A fitted model's guesses for real and hypothetical materials (not simulated directly)

When the (101) surface of Na2SO4 [Pnma] is calculated with ML-r2SCAN, the OOH adsorption energy (r2SCAN) is 4.34 eV.

We ran ML-r2SCAN on the SmNiB₄(101) surface [I4/mmm] and found that its E_vac − E_F is 3.63 eV.

When ML ZrSe₂ in contact with TiC(100) is calculated with ML-r2SCAN+rVV10 with HSE06 band edges (remark: this method failed a lab check), the barrier height Φ_Bn is 0.25 eV.

We ran ML-r2SCAN with HSE06 band edges on a film of Hf₂Si on GaP(100) (remark: this method failed a lab check) and found that its barrier height Φ_Bn is 1.02 eV.